Rough figures, taken from calculations and perturbed at random.

Checked the approximate r²SCAN+rVV10 with HSE06 band edges conduction band offset ΔE_c (positive if lower in the substrate) for Si(111)/Ba₂ZnAs₂(110) and got about 0.06 eV.
For the conduction band offset ΔE_c (positive if lower in the substrate) for P21/c TaON(11-1) on I-42d AgInTe2(001), the approximate r²SCAN+rVV10 with HSE06 band edges value is 0.18 eV.
Q: What is the approximate r²SCAN+rVV10 with HSE06 band edges conduction band offset ΔE_c (positive if lower in the substrate) for Ag₂O(100)/BaCl₂(100)? A: about -3.21 eV.
As for OsAs₂(010)/In₆WO₁₂(11-20), the conduction band offset ΔE_c (positive if lower in the substrate) with approximate r²SCAN+rVV10 with HSE06 band edges comes out at about -0.9 eV.
